Surrogate-model predictions

- P63/mcm Sc5Si3(10-10) on Fm-3m MgSe(100): ML-predicted r2SCAN+rVV10 (remark: this method failed a lab check: work of separation) work per unit area to separate the interface into two free surfaces 1.36 J m-2
- hexagonal Co(10-10)/LaCuO₂(11-20): ML-predicted r2SCAN+rVV10 (remark: this method failed a lab check: work of separation) work per unit area to separate the interface into two free surfaces 1.2 J m-2
- fcc Co(110)/W₅Si₃(100): ML-predicted r2SCAN+rVV10 work per unit area to separate the interface into two free surfaces 3.72 J m-2
- P2/c Lu2WO6(001) on Fm-3m CaF2(110): ML-predicted r2SCAN+rVV10 work per unit area to separate the interface into two free surfaces 1.81 J m-2